Surrogate-model predictions for materials that may not exist.

Q: What does ML-r²SCAN+rVV10 give for amorphous Ti57Hf31Cu12 oxide (remark: a learned potential made the glass)?
A: The formation energy is -3.28 eV/atom.

Task: estimate the ML-r²SCAN+rVV10 result for a-Sn0.58Zr0.28In0.14O1.93 (remark: a learned potential made the glass).
Answer: formation energy -2.29 eV/atom

Task: estimate the ML-r2SCAN meta-GGA result for B17Fe54Si18Ta11 metallic glass (remark: a learned potential made the glass).
Answer: formation energy -0.08 eV/atom

Q: What does ML-r²SCAN+rVV10 give for a-Hf0.94Si0.06OxNy (N/(N+O) = 0.51) (remark: a learned potential made the glass)?
A: The formation energy is -2.63 eV/atom.

Q: What does ML-r²SCAN+rVV10 give for a-As14Ge32Se23Te31 (remark: a learned potential made the glass)?
A: The formation energy is -0.01 eV/atom.

Q: What does ML-r²SCAN+rVV10 give for a-Ge26S24Sb36Sn14 (remark: a learned potential made the glass)?
A: The formation energy is -0.04 eV/atom.

Task: estimate the ML-r²SCAN+rVV10 result for a-Si–B–N–H (8 at.% Si, 50 at.% B, 19 at.% N and 23 at.% H, ρ = 2.215 g/cm³) (remark: a learned potential made the glass).
Answer: formation energy -0.26 eV/atom

Q: What does ML-r²SCAN+rVV10 give for a-S7Sb34Se59 (remark: a learned potential made the glass)?
A: The formation energy is -0.16 eV/atom.

Task: estimate the ML-r²SCAN+rVV10 result for a-Ta0.47Si0.35La0.1Nb0.08O2.225 (remark: a learned potential made the glass).
Answer: formation energy -3.07 eV/atom

Q: What does ML-r²SCAN+rVV10 give for a-Ta0.54Ti0.26B0.2O2.17 (remark: a learned potential made the glass)?
A: The formation energy is -2.99 eV/atom.

Task: estimate the ML-r²SCAN+rVV10 result for a-P0.64Al0.36O2.14 (remark: a learned potential made the glass).
Answer: formation energy -2.66 eV/atom

Q: What does ML-r²SCAN+rVV10 give for a-Zn0.65Zr0.15W0.12Al0.08O1.43 (remark: a learned potential made the glass)?
A: The formation energy is -2.21 eV/atom.